Estimated by a model fitted to DFT

Al$_2$O$_3$ (alumina) [R$\bar{3}$c], Al-vacancy-assisted migration of Al-site Nb, corundum, -2 charge state by ML-estimated r²SCAN => migration barrier 2.66 eV
SiC (silicon carbide) [P6$_3$mc], C-vacancy-assisted migration of C-site Bi, 4H, -1 charge state by estimated r²SCAN => migration barrier 4.9 eV
GeO2 [P42/mnm], S migration by the vacancy mechanism, rutile, on O's site, paired with a vacancy of O, charge 0 by ML-estimated r²SCAN => migration barrier 3.71 eV